# Values estimated by a neural network for real and hypothetical materials

ML-r2SCAN with HSE06's shift run on amorphous Si0.55B0.29Al0.11Na0.05O1.72 (remark: a learned potential made the glass; this method failed a lab check) finished: real part of the refractive index at 633 nm = 1.469
ML-r2SCAN with HSE06's shift run on amorphous Hf0.48N0.32C0.2 (2.666 g/cc) (remark: a learned potential made the glass; this method failed a lab check) finished: real part of the refractive index at 633 nm = 2.68
ML-r2SCAN with HSE06's shift run on amorphous La0.41Ba0.35Ti0.13P0.11O1.5 (remark: a learned potential made the glass; this method failed a lab check) finished: real part of the refractive index at 633 nm = 1.936
ML-r2SCAN with HSE06's shift run on amorphous Si72B14Li14 oxide (remark: a learned potential made the glass; this method failed a lab check) finished: real part of the refractive index at 633 nm = 1.479
ML-r2SCAN with HSE06's shift run on amorphous Si0.57P0.43O2.21 (remark: a learned potential made the glass; this method failed a lab check) finished: real part of the refractive index at 633 nm = 1.499
ML-r2SCAN with HSE06's shift run on amorphous titanium barium oxynitride (Ba/(Ti+Ba) = 0.12, N/(N+O) = 0.29) (remark: a learned potential made the glass; this method failed a lab check) finished: real part of the refractive index at 633 nm = 2.559
ML-r2SCAN with HSE06's shift run on amorphous P0.69Hf0.23Bi0.08O2.3 (remark: a learned potential made the glass; this method failed a lab check) finished: real part of the refractive index at 633 nm = 1.682
ML-r2SCAN with HSE06's shift run on amorphous Nb0.5Ti0.35Pb0.15O2.1 (remark: a learned potential made the glass; this method failed a lab check) finished: real part of the refractive index at 633 nm = 2.276
ML-r2SCAN with HSE06's shift run on amorphous Ti42Si29Y29 oxynitride with 20% N (remark: a learned potential made the glass; this method failed a lab check) finished: real part of the refractive index at 633 nm = 2.140
ML-r2SCAN with HSE06's shift run on amorphous Pb0.61La0.39O1.2 (remark: a learned potential made the glass; this method failed a lab check) finished: real part of the refractive index at 633 nm = 2.308
ML-r2SCAN with HSE06's shift run on amorphous Zn0.56In0.28Mg0.16O1.14 (remark: a learned potential made the glass; this method failed a lab check) finished: real part of the refractive index at 633 nm = 2.069
ML-r2SCAN with HSE06's shift run on amorphous phosphorus yttrium aluminum oxynitride (Y/(P+Y+Al) = 0.23, Al/(P+Y+Al) = 0.17, N/(N+O) = 0.39) (remark: a learned potential made the glass; this method failed a lab check) finished: real part of the refractive index at 633 nm = 1.858